## BaSr2GaO4F (I4/mcm, no. 140), N_O center
ML-HSE results
remark: further charges may be stable
ε(0/−) − E_v: 2.64 eV

## Ti (P4132), dilute W solute
ML-r²SCAN results
dissolution energy from the elemental solute: 0.55 eV

## amorphous barium silicon zirconium oxide (Ba0.44Si0.38Zr0.18O1.56)
ML-r2SCAN with HSE06's shift results
remark: a learned potential made the glass; this method failed a lab check
predicted Tauc-plot optical bandgap: 5.63 eV

## interface between CaAu and amorphous ZrO2
ML-r²SCAN results
remark: a learned potential made the glass
rigid work of separation: 2.48 J/m^2

## TiRhPdPt (Pmmm)
ML-r²SCAN results
plasma energy: 4.55 eV

## C18H16AuCl2N2P (P-1)
ML-r2SCAN+rVV10 results
formation enthalpy: -0.07 eV/atom

## ZnHf3O7 (Cc)
ML-HSE results
low-frequency dielectric constant: 21.9

## InGaBi2O6 (C2/c, no. 15), for T = 300 K
ML-r²SCAN results
monoisotopic lattice thermal conductivity: 2.22 W/mK

## In0.1875Al0.8125Sb/Al0.125Ga0.875Sb on InP(001)
ML-HSE06+SOC results
remark: this method failed a lab check
E_c(Al0.125Ga0.875Sb) - E_c(In0.1875Al0.8125Sb): 0.08 eV

## Cs2CoCuF6 (Fm-3m)
ML-r²SCAN results
m_e*: 2.68 m₀

## SnGeSi2 (I-42d, no. 122)
ML-r²SCAN results
m_h*: 0.251 m₀

## Zr7MoB16 (P6/mmm), (11-21) surface
ML-r²SCAN results
E_surf: 2.70 J/m^2

## ScAl3N4(010) [wurtzite (11-20)] with an InSb(110) overlayer
ML-r2SCAN+rVV10 with HSE06 band edges results
E_v(InSb) - E_v(ScAl3N4): 2.24 eV

## RbCsPF5 (Cmcm)
ML-r2SCAN+rVV10 results
m_e*: 1.55 m₀

## Hf2ScZn3Ag24Pd9 (111) (P4/mmm, no. 123)
ML-r²SCAN results
work function Φ: 4.31 eV

## body-centered cubic W(111) on top of CaSe(100)
ML-r2SCAN+rVV10 with HSE06 band edges results
remark: this method failed a lab check
φ_Bn: 0.53 eV